Surrogate-model predictions for materials that may not exist (not simulated directly):

Calculations on melt-quenched amorphous (SiO2)0.64(MgO)0.2(SrO)0.16 with an ML model of a learned potential yield a density of 2.78 g/cm³.
Calculations on melt-quenched amorphous Si8As19Te18S55 with ML-hybrid DFT (HSE06) (remark: a learned potential made the glass) yield a predicted bandgap without tail states of 2.19 eV.
Calculations on orthorhombic Rb3Ga9Te2Ru in Pnnm, no. 58 with ML-hybrid DFT (HSE06) yield a predicted bandgap energy of 0.43 eV.
Calculations on the Ti (0001)/monolayer PtS2 contact with ML-r2SCAN+rVV10 yield a work of separation without relaxation of 5.71 J m-2.
Calculations on Be2Fe on InGaP2 (001) with ML-r2SCAN with HSE06 band edges (remark: this method failed a lab check) yield a barrier height Φ_Bn of 0.70 eV.
Calculations on tetragonal mercuric molybdate in I41/a, no. 88 with ML-r2SCAN+U yield a shear modulus of 24.3 GPa.
With ML-hybrid DFT (HSE06), we obtain for Se on In's site in ZnIn2Se4 in I-4 (remark: further charges may be stable) a (+/0) thermodynamic transition level above the valence band edge of 0.81 eV.
With ML-DFT (r2SCAN), we obtain for tetragonal Mg4In4Sn4Bi3 in I4/mmm, no. 139 a bulk modulus B_0 of 42.6 GPa.
With ML-DFT (r2SCAN), we obtain for the Fe3Tc/Al2O3 interface, with 2 O/nm² at the interface (remark: a learned potential made the glass; this method failed a lab check) an EWF of 4.62 eV.
Calculations on AgMg(110) on BeO(10−10) (wurtzite structure) with ML-r2SCAN+rVV10 with HSE06 band edges yield a barrier height Φ_Bn of 4.57 eV.
With ML-DFT (r2SCAN), we obtain for monoclinic VP5O15(30-1) in P21/m, no. 11 a VBM depth below vacuum of 8.64 eV.
With an ML model of a dielectric-dependent hybrid + SOC, we obtain for the PbZr0.25Sn0.75O3/PbSnO3 heterojunction, pseudomorphic on Sr0.5Pb0.5TiO3(001) (remark: this method failed a lab check) a valence band step from PbSnO3 to PbZr0.25Sn0.75O3 of 0.10 eV.